Estimates, from a fitted model

# ML-estimated band gap [eV]; ML-estimated Debye temperature [K]; ML-estimated bulk modulus [GPa]; ML-estimated formation energy [eV/atom]
Ge₀.₅Sn₀.₅O₂ is 3.98 610 223 -1.96
Ce(GaS₂)₃ is 2.27 290 51 -1.33
Ag2CdSnTe4 is 0.70 160 38.5 -0.23
Sr2SmAlTe4.9As0.1 is 1.44 190 34.3 -1.48
La₃LiSbS₇ is 2.22 270 57 -1.83
TiSiO4 is 4.21 730 173 -3.20
Be₃Al₂Si₆S₁₈ is 4.29 390 49.9 -1.00
Sr₂ZnCo₂Se₂O₂ is 1.34 250 71 -1.63
BaS₀.₉₅O₀.₀₅ is 3.65 240 47.5 -2.40
Tb₆HfTi₃O₁₇ is 3.57 460 162 -3.72
Ge₀.₀₈Te₀.₉₂Pb₀.₉₅S₀.₀₅ is 0.33 170 40.3 -0.34
ZnSb₂CoO₇ is 2.38 460 168 -1.61
TlScO₃ is 2.96 400 168 -2.36
Na3In6BiSe11S is 1.71 190 31.5 -0.78
Sr₁.₈Ca₁.₂Bi₁.₀₆N₀.₉₇O₀.₀₅ is 0.88 270 52 -1.13
Cs₂VAgSe₄ is 1.41 130 16.8 -0.94